Throughout this document, values are a machine-learned model's estimates of what the named functional would produce, not calculations or measurements. Some random noise has been added.

If you need the dopant segregation energy (best interface site relative to the semiconductor interior, negative if the interface is preferred) for Ga on a host lattice site located at the silicon (110)/Ti₃Pd₅ boundary (remark: an idealized interface), ML-DFT-r2SCAN gives -0.8 eV.
For Zr at an interstitial site placed at the Sc₃Si₅ (AlB2 type with ordered vacancies)-on-SiGe (110) interface (remark: an idealized interface), ML-DFT-r2SCAN gives the segregation energy as about -2.28 eV.
Estimated work of separation (relaxed, with the impurity staying on whichever surface gives the lower energy) for the interface between bismuth (0001) and Ti-terminated 211 MAX-type Ti₂AlN (0001) containing 5.7e14 F atoms per square centimetre (remark: this method has passed no lab check, and failed one on pairs that react) (ML-r²SCAN+rVV10): 1.1 J m⁻².
For the binding energy (positive if they attract) (between neutral defects) for C_Zr–Ge_Zr in baddeleyite (zirconium dioxide), the ML-DFT-HSE06 value is about 0.2 eV.
ML-DFT-r2SCAN | an extra S atom between lattice sites at the interface of Ru₂Si on SiGe (110) (remark: an idealized interface) | best-site segregation energy (interface minus semiconductor interior) | -0.97 eV
The entry for a pair made of a substitutional zirconium atom and a substitutional arsenic atom in silicon-I records the ML-DFT-HSE06 complex binding energy (neutral pair from neutral constituents, positive = bound) as 1.0 eV.
We report the ML-DFT-HSE06 pairing energy (positive if bound) for neutral defects for a defect pair of a Ca dopant on a Ge site and a Ca dopant on a Ge site in zinc-blende Si0.5Ge0.5 (No. 216, compositionally ordered alloy) as 2.09 eV.
Note that the ML-r²SCAN+rVV10 relaxed adhesion energy (work per area to split the interface, minimized over which surface keeps the impurity) for a film of chromium (110) on Co2Si-type dinickel silicide (100) with S at 0.39 monolayer coverage at the interface (remark: this method has passed no lab check, and failed one on pairs that react) is 1.23 J m⁻².
ML-DFT-r2SCAN predicts the interface segregation energy for the Cl_i defect at the interface between lanthanum and silicon (110) (remark: an idealized interface) to be -5.3 eV.
The ML-DFT-HSE06 result for the E$_{bind}$ (neutral defects, energy cost of separating the pair) of a $\mathrm{C_{Si}}$-$\mathrm{Hf_{Si}}$ pair in Si is 1.76 eV.
In this work, the binding energy (positive if they attract) (between neutral defects) for a Crᵢ-Mg_W pair in 2H-tungsten diselenide at the ML-DFT-HSE06 level is about 2.1 eV.
ML-DFT-r2SCAN puts the relaxed interfacial work of separation for lead (111) on tantalum nitride (10-10) (tungsten carbide type) with an amount of H equivalent to 0.81 ML between them (remark: not checked against measurements) at 0.0 J m⁻².
For a layer of aluminum (001) on a substrate of rock salt-type magnesium oxide (001) with a sheet density of 1.1e15 Mg atoms per cm² sandwiched between them (remark: this method failed a lab check: a work of adhesion's change between two substrates), we find the ML-r²SCAN+rVV10 separation energy per unit area (after relaxation, impurity kept on the side that minimizes the energy) to be about 0.55 J m⁻².
